Calculated results with some random noise added

compound  symmetry  system  theory  remark  result
cubic Sc2O3  Ia-3  Zr on Sc's site next to a vacancy of O  approximate HSE  -  donor level (+/0) above E_v 4.91 eV
monoclinic HfO2  P21/c  S on O's site next to S on O's site  approximate HSE  a level of S_O–S_O may be missing  acceptor level (0/-) above E_v 5.65 eV
wurtzite AlN  P6₃mc  defect pair of a missing N atom and a Zr substitutional on Al  approximate HSE  -  triple donor level (3+/2+) above E_v 0.7 eV
ordered Hf₀.₅Zr₀.₅O₂  Pc  defect pair of a La substitutional on Zr and a C substitutional on O, ordered alloy phase  approximate HSE  -  donor level (+/0) above E_v 3.11 eV
4H-SiC  P6₃mc  defect pair of an O interstitial and a F interstitial  approximate HSE  -  transition level (+/-) above E_v 0.99 eV
fluorite CaF₂  -  defect pair of an Y substitutional on Ca and a La substitutional on Ca  approximate HSE  the host may rearrange around La_Ca–Y_Ca(-1); the host may rearrange around La_Ca–Y_Ca(-2); at or just beyond a band edge in HSE06  double acceptor level (-/2-) above E_v 9.38 eV
cubic InP  F4̄3m  defect pair of a missing In atom and a S substitutional on P  approximate HSE  S_P–v_In can rearrange into a lower defect  acceptor level (0/-) above E_v 0.24 eV
zircon-type ZrSiO₄  -  defect pair of a N substitutional on O and a La substitutional on Zr  approximate HSE  -  donor level (+/0) above E_v 1.44 eV
wurtzite GaN  P63mc  Fe on Ga's site next to Li on Ga's site  approximate HSE  -  donor level (+/0) above E_v 0.47 eV
beta-Ga₂O₃  C2/m  defect pair of a S substitutional on O and an In substitutional on Ga  approximate HSE  -  transition level (2+/0) above E_v 1.61 eV
beta-Si3N4  P63/m  B on Si's site next to C on Si's site  approximate HSE  -  donor level (+/0) above E_v 0.67 eV
hexagonal La₂O₃  P3̄m1  missing La atom  approximate HSE  the host may rearrange around v_La(-1)  transition level (-/3-) above E_v 1.18 eV